formula, symmetry, functional, estimated band gap [eV]
MnH₁₄C₇O₁₂, C2, ML-r²SCAN+U, 3.21
LiSnCl₆, C2/m, ML-r²SCAN+rVV10, 1.02
Sn₁₀H₈ClN₃O₂, P-1, ML-r²SCAN+rVV10, 1.13
Ca₃Ra₂O₄F₂, I4/mmm, ML-r2SCAN meta-GGA, 3.39
ScTa₆Ge, Cmcm, ML-r2SCAN meta-GGA, 0.00
ScPtRh₂B, P4/mmm, ML-r2SCAN meta-GGA, 0.00
ZnGa₉Al₂, P4/mmm, ML-r2SCAN meta-GGA, 0.00
MgAl(PO₄)F₂, Pna2₁, ML-r2SCAN meta-GGA, 6.68
Hf₃ZrN₄, Cmmm, ML-r2SCAN meta-GGA, 0.00
Li₃InN₂, Pmna, ML-r2SCAN meta-GGA, 1.68
ZrTa₂MnNb₂W₂C₄, P1, ML-r2SCAN meta-GGA, 0.00
Al₉ZnFe₈Au₁₄, P2₁/c, ML-r2SCAN meta-GGA, 0.00